A fitted model's guesses for known or invented materials (not first-principles results)

Se-Te-Ge glass (27 at.% Te and 17 at.% Ge, balance Se) by ML-r2SCAN+rVV10 (remark: a learned potential made the glass) → ρ 4.65 g cm⁻³
amorphous Ba65Te12Si23 by ML-r2SCAN+rVV10 (remark: a learned potential made the glass) → ρ 4.54 g cm⁻³
strontium aluminum silicon oxide glass (Sr$_{0.46}$Al$_{0.34}$Si$_{0.2}$O$_{1.37}$) by ML-r2SCAN+rVV10 (remark: a learned potential made the glass) → ρ 3.63 g cm⁻³
amorphous Ti49Mg36Si15 oxide by ML-r2SCAN+rVV10 (remark: a learned potential made the glass) → ρ 3.42 g cm⁻³
amorphous La48Hf29Al23 oxide by ML-r2SCAN+rVV10 (remark: a learned potential made the glass) → ρ 6.59 g cm⁻³
Si-S-Ge glass (35 at.% S and 10 at.% Ge, balance Si) by ML-r2SCAN+rVV10 (remark: a learned potential made the glass) → ρ 2.56 g cm⁻³
Se-Ge-P-In glass (21 at.% Ge, 19 at.% P and 12 at.% In, balance Se) by ML-r2SCAN+rVV10 (remark: a learned potential made the glass) → ρ 4.55 g cm⁻³
glassy Co-B-Fe (23 at.% B and 15 at.% Fe, balance Co) by ML-r2SCAN (remark: a learned potential made the glass) → ρ 8.10 g cm⁻³
zinc tin titanium magnesium oxide glass (Zn$_{0.46}$Sn$_{0.21}$Ti$_{0.21}$Mg$_{0.12}$O$_{1.42}$) by ML-r2SCAN+rVV10 (remark: a learned potential made the glass) → ρ 5.32 g cm⁻³
amorphous N95La5 oxynitride with 48% N by ML-r2SCAN+rVV10 (remark: a learned potential made the glass) → ρ 3.30 g cm⁻³
Ge-Sb glass (19 at.% Sb, balance Ge) by ML-r2SCAN+rVV10 (remark: a learned potential made the glass) → ρ 5.53 g cm⁻³
aluminum silicon barium niobium oxide glass (Al$_{0.59}$Si$_{0.19}$Ba$_{0.17}$Nb$_{0.05}$O$_{1.56}$) by ML-r2SCAN+rVV10 (remark: a learned potential made the glass) → ρ 3.47 g cm⁻³